Machine-learning estimates, not calculations

SiO$_2$(001) [P4$_1$2$_1$2] with a PaAs(100) [Fm-3m] overlayer
functional: surrogate r2SCAN+rVV10
remark: this method failed a lab check: work of separation
interface separation energy: 1.79 J m-2

Fm-3m La(111) on F-43m YNiBi(110)
functional: surrogate r2SCAN+rVV10
remark: this method failed a lab check: work of separation
interface separation energy: 2.03 J m-2